1. orthorhombic MnSSe4Zn4 [Imm2, orthorhombic], neutral V_S center, in the sulfur-rich limit: ML-HSE06+D3 defect formation energy 3.98 eV
2. monoclinic Ca2O6PdTi [P2_1/c, monoclinic], neutral V_O center, in the oxygen-rich limit: ML-DFT (r2SCAN) defect formation energy 2.36 eV
3. rhombohedral As [R-3m, rhombohedral], neutral V_As center, in the arsenic-rich limit: ML-r2SCAN+rVV10 defect formation energy 1.30 eV
4. monoclinic ordered Ba7Te1.25SeS3.75 [Cc, monoclinic], neutral V_Ba center, in the barium-rich limit: ML-r2SCAN+rVV10 defect formation energy 0.88 eV
5. monoclinic Ba2CoIr3O12 [C2/m, monoclinic], neutral V_O center, in the oxygen-rich limit: ML-DFT (r2SCAN) defect formation energy 0.80 eV
6. orthorhombic Al3NiPu2 [Pmmn, orthorhombic], neutral V_Ni center, in the nickel-rich limit: ML-DFT (r2SCAN) defect formation energy 1.83 eV
7. hexagonal Bi5CdLa3 [P6_3/mcm, hexagonal], neutral V_La center, in the lanthanum-rich limit: ML-r2SCAN+rVV10 defect formation energy 4.25 eV
8. KSb3O8 [Ibam], neutral O vacancy, O-rich: ML-DFT (r2SCAN) defect formation energy 2.91 eV
9. orthorhombic LaNiO3 [Pnma, orthorhombic], neutral V_O center, in the oxygen-rich limit: ML-DFT (r2SCAN) defect formation energy 2.20 eV
10. monoclinic C11Sr2Zr7 [C2/m, monoclinic], neutral V_C center, in the carbon-rich limit: ML-DFT (r2SCAN) defect formation energy 0.57 eV
11. monoclinic Ca3CdO5Sr [Cm, monoclinic], neutral V_Cd center, in the cadmium-rich limit: ML-DFT (r2SCAN) defect formation energy 4.45 eV
12. tetragonal Co16Er3Si3Y6 [P4_2/m, tetragonal], neutral V_Y center, in the yttrium-rich limit: ML-DFT (r2SCAN) defect formation energy 2.79 eV
13. tetragonal InLa2N3Sn3Y12 [I4/mmm, tetragonal], neutral V_N center, in the nitrogen-rich limit: ML-DFT (r2SCAN) defect formation energy 4.12 eV
14. tetragonal Cd2SiTe4 [I-4, tetragonal], neutral V_Te center, in the tellurium-rich limit: ML-r2SCAN+rVV10 defect formation energy 2.11 eV
15. monoclinic In2N7P3 [C2, monoclinic], neutral V_In center, in the indium-rich limit: ML-DFT (r2SCAN) defect formation energy 3.97 eV
16. monoclinic ordered AlZn1.5Cd1.5As3 [Cc, monoclinic], neutral V_Al center, in the aluminum-rich limit: ML-r2SCAN+rVV10 defect formation energy 2.78 eV
17. cubic AlFeIrMn [F-43m, cubic], neutral V_Ir center, in the iridium-rich limit: ML-DFT (r2SCAN) defect formation energy 2.26 eV
18. orthorhombic AuSiTa [Pnma, orthorhombic], neutral V_Si center, in the silicon-rich limit: ML-DFT (r2SCAN) defect formation energy 1.19 eV
19. trigonal ordered K1.5Na0.5Ni2Si2O7 [P312, trigonal], neutral V_O center, in the oxygen-rich limit: ML-r2SCAN+U defect formation energy 5.82 eV
20. NaBiTe2 [R-3m], neutral Bi vacancy, Bi-rich: ML-r2SCAN+rVV10 defect formation energy 3.01 eV
21. orthorhombic AsLa2Pd [Cmcm, orthorhombic], neutral V_Pd center, in the palladium-rich limit: ML-DFT (r2SCAN) defect formation energy 1.82 eV
22. rhombohedral Cu3Mg2Mn [R-3m, rhombohedral], neutral V_Cu center, in the copper-rich limit: ML-DFT (r2SCAN) defect formation energy 1.25 eV
23. Na2CN2 [R-3m], neutral Na vacancy, Na-rich: ML-DFT (r2SCAN) defect formation energy 3.37 eV
24. CuHfO3 [P63/mmc], neutral O vacancy, O-rich: ML-DFT (r2SCAN) defect formation energy 2.88 eV
25. tetragonal AuLaMgSi2 [I-4m2, tetragonal], neutral V_Si center, in the silicon-rich limit: ML-DFT (r2SCAN) defect formation energy 0.95 eV
26. tetragonal AgNi2O12Pb2V3 [I4_1/acd, tetragonal], neutral Vac_Ag center, in the silver-rich limit: ML-r2SCAN+U defect formation energy 1.20 eV
27. orthorhombic CrNa2O4 [Pnma, orthorhombic], neutral V_O center, in the oxygen-rich limit: ML-r2SCAN+U defect formation energy 3.73 eV
28. GeHfO4 [I41/amd], neutral O vacancy, O-rich: ML-r2SCAN0 defect formation energy 4.11 eV
29. tetragonal Cu3O10SiV2 [I-4m2, tetragonal], neutral Vac_V center, in the vanadium-rich limit: ML-DFT (r2SCAN) defect formation energy 12.06 eV
30. cubic HfRh [Pm-3m, cubic], neutral V_Hf center, in the hafnium-rich limit: ML-DFT (r2SCAN) defect formation energy 1.45 eV
31. triclinic Nb2TaTi4 [P-1, triclinic], neutral V_Ti center, in the titanium-rich limit: ML-DFT (r2SCAN) defect formation energy 2.18 eV
32. Sm3NdLa4 [Pmn21], neutral Sm vacancy, Sm-rich: ML-DFT (r2SCAN) defect formation energy 1.62 eV